Machine-learning estimates for possibly hypothetical materials.

Zn (0001) (P63/mmc)/WO3 (001) (P4/nmm) interface
functional: ML-r2SCAN+rVV10
remark: this method failed a lab check
work of separation per unit area: 0.6 J/m2

ZnMo2O7 (space group R-3), (14-50) surface
functional: ML-r²SCAN
ionization potential (IP): 8.7 eV

Re (0001)/1L SnSe
functional: ML-r2SCAN+rVV10 with HSE06 band edges
remark: this method failed a lab check
n-type Schottky barrier height: 0.7 eV

Rb2SnBr5Cl (space group #107)
functional: ML-r2SCAN+rVV10
predicted band-gap energy: 1.7 eV

RbCdCl3 (space group Pnma), Ga on Cd's site
functional: ML-HSE06
remark: further charges may be stable
(+/0) donor level above the valence band: 3.6 eV

Sr5Pd2Zr (space group #140)
functional: ML-r²SCAN
E_f: -0.3 eV per atom

junction between BiScO3 and PbTiO3 (substrate: SrZrO3(001))
functional: an ML model of a dielectric-dependent hybrid with spin–orbit coupling
remark: this method failed a lab check
VBO (BiScO3 relative to PbTiO3): -0.4 eV

Pb4GeS3 (001) (space group #139)
functional: ML-r²SCAN
γ_surf: 0.2 J/m2

Cu3Mo–a-HfO2 interface
functional: ML-r²SCAN
remark: a learned potential made the glass; this method failed a lab check
effective gate work function φm,eff: 4.0 eV

Ag2CdSiSe4 (space group Pmn21), (010) surface
functional: ML-r²SCAN
ionization potential (IP): 5.4 eV

bilayer SrI2O6
functional: ML-r2SCAN+rVV10
remark: this method failed a lab check
separation energy per unit area: 0.65 J/m2

Si-terminated W5Si3 (110) (W5Si3 type)/RuAl (110) interface
functional: ML-r2SCAN+rVV10
remark: this method failed a lab check
interface separation energy: 3.9 J/m2

melt-quenched amorphous B–La–Si–O (18.7 at.% B, 14.8 at.% La, 5.4 at.% Si and 61.1 at.% O)
functional: ML-r2SCAN with HSE06's shift
remark: a learned potential made the glass; this method failed a lab check
predicted band gap energy by the Tauc method: 6.4 eV

La4CO3 (space group #13)
functional: ML-HSE06
predicted band-gap energy: 0.0 eV

amorphous N84La10Mg6 oxide
functional: ML-r²SCAN
remark: a learned potential made the glass
formation energy per atom (ΔEf): -1.8 eV per atom

amorphous SiO2/HfO2 with an oxide layer of 50% Ca and 50% Dy
functional: ML-r²SCAN
remark: a learned potential made the glass; this method failed a lab check; the HfO2 is largely crystalline
shift in threshold voltage: -0.66 V